Estimates for ideal, clean interfaces

| compound | theory | remark | ideal work of separation [J/m^2] |
|---|---|---|---|
| CdO(100)/BaSiO$_{3}$(001) junction | estimated r²SCAN+rVV10 | - | 0.67 |
| P-6m2 NbN(10-10) on P6/mmm YbSi2(11-21) | estimated r²SCAN+rVV10 | - | 1.65 |
| FeSn(20-21)/V(110) junction | estimated r²SCAN+rVV10 | - | 3.53 |
| Ru(10-10)/Nb$_{4}$O$_{5}$(101) junction | estimated r²SCAN+rVV10 | - | 2.92 |
| LaGa$_{2}$(0001)/Cu$_{3}$Al(001) junction | estimated r²SCAN+rVV10 | - | 2.65 |
| Ta(110)/Zr$_{2}$Se(100) junction | estimated r²SCAN+rVV10 | - | 3 |
| VNi$_{3}$(112)/TmAu(111) junction | estimated r²SCAN+rVV10 | - | 3.28 |
| Nb$_{3}$S$_{4}$(10-10)/YOF(0001) junction | estimated r²SCAN+rVV10 | this method failed a lab check: work of separation | 0.83 |
| Au(111)/K$_{2}$Pt(111) junction | estimated r²SCAN+rVV10 | this method failed a lab check: work of separation | 0.74 |
| Cu(111)/MgSiN$_{2}$(100) (β-NaFeO2 structure) | estimated r²SCAN+rVV10 | this method failed its lab check | 1.84 |
| Pmmn Cu3Al(001) on P-3m1 Sc2C(01-11) | estimated r²SCAN+rVV10 | - | 2.56 |
| TiAl$_{3}$(112)/AlN(10-10) junction | estimated r²SCAN+rVV10 | this method failed a lab check: work of separation | 2.33 |